Estimates from a network trained on simulations for known or invented materials (not first-principles results).

ML-r²SCAN run on MgRhCuGe (Pmmm, #47) finished: plasmonic quality factor −ε_1/ε_2 at 633 nm = 0.25